ML-r²SCAN+rVV10 with HSE06 band edges predicts that P63/mmc TiSe(10-10) on I-42d CuAlS2(101) (remark: this method failed a lab check) has an electron barrier of 1.5 eV.

ML-HSE gives a MgSb2(010) slab (P2_1/c) (from the bulk band edges) an ionization potential of 4.8 eV.

ML-r²SCAN+rVV10 gives Y2AuSi (P2_1/m) a formation energy of -0.9 eV/atom.

ML-r²SCAN+D3 predicts that amorphous Se12Te88 (remark: a learned potential made the glass) has a formation energy of 0.1 eV/atom.

ML-HSE predicts that an oxygen antisite on the fluorine site in BABF (P6_3/m) (remark: further charges may be stable) has a transition level above valence band (0/-1) of 2.9 eV.

ML-r²SCAN gives a crystalline HfTa gate electrode on a-Al2O3 (remark: a learned potential made the glass) a unrelaxed work of separation of 3.8 J/m².

ML-r²SCAN+U predicts that SrV3O8 (C2/c) has a bulk modulus of 65 GPa.

ML-GGA-PBEsol gives Y2HfGe4Mo2C (C2/m) a resistivity at 300 K of 77 μΩ cm.